Surrogate-model predictions

We ran surrogate r²SCAN+rVV10 on NiSb(0001) grown on ZnSiO3(100) (remark: this method failed a lab check: work of separation) and found that its work of separation is 1.72 J/m².
When Pm-3m TiRu(100) on R3m RbIO3(11-20) is calculated with surrogate r²SCAN+rVV10 (remark: this method failed a lab check: work of separation), the work of separation is 4.93 J/m².
When Cs2TeBr6(100) grown on cubic PbTiO3(100) is calculated with surrogate r²SCAN+rVV10, the work of separation is 0.21 J/m².
When ZrNi3(0001) grown on ZnSiO3(100) is calculated with surrogate r²SCAN+rVV10 (remark: this method failed a lab check: work of separation), the work of separation is 2.4 J/m².
We ran surrogate r²SCAN+rVV10 on Pnnm OsSb2(010) on P63/mmc SrAgP(10-10) and found that its work of separation is 0.77 J/m².
We ran surrogate r²SCAN+rVV10 on CoAl(110) deposited on LaGaO3(120) (remark: this method failed a lab check: a work of adhesion's change between two substrates) and found that its work of separation is 1.35 J/m².
When AuSn(10-11) grown on Rb2HgO2(101) is calculated with surrogate r²SCAN+rVV10 (remark: this method failed a lab check: work of separation), the work of separation is 0.58 J/m².
We ran surrogate r²SCAN+rVV10 on Fm-3m LaMg3(111) on Pm-3m TbHg(110) and found that its work of separation is 1.91 J/m².